# Properties predicted by machine learning for real and hypothetical materials

## amorphous C56Al44 oxynitride with 16% N
ML-r²SCAN+rVV10 results
remark: a learned potential made the glass
formation energy per atom (E$_{form}$): -2.30 eV atom⁻¹

## a-Sb$_{47}$As$_{14}$Te$_{39}$
ML-r²SCAN+rVV10 results
remark: a learned potential made the glass
formation energy per atom (E$_{form}$): 0.06 eV atom⁻¹